Output of a DFT surrogate for materials that may not exist (not simulated directly).

- orthorhombic As1 Co2 Mn1 (130) [Cmcm]: an ML model of the study of adsorption in HSE06+D4 (starting from r2SCAN's structures) adsorption energy of H by HSE06+D4 -0.76 eV
- hexagonal Al3 Ir2 Y1 (21-31) [P6/mmm]: ML-r2SCAN meta-GGA adsorption energy of H by r2SCAN -0.76 eV